Values estimated by a neural network for materials that may not exist:

With ML-r2SCAN with HSE06 band edges, we obtain for TaB on InAlAs2(001) (remark: this method failed a lab check) an n-type Schottky barrier of 0.7 eV. With ML-r2SCAN with HSE06 band edges, we obtain for ZrGa on H-terminated diamond(111) (remark: this method failed a lab check) an n-type Schottky barrier of 4.6 eV. With ML-r2SCAN with HSE06 band edges, we obtain for HfNi2Si2 on Si(111) (remark: this method failed a lab check) an n-type Schottky barrier of 0.5 eV. Calculations on ScNi2Ga on ZnO(10-10) with ML-r2SCAN with HSE06 band edges (remark: this method failed a lab check) yield an n-type Schottky barrier of -0.3 eV.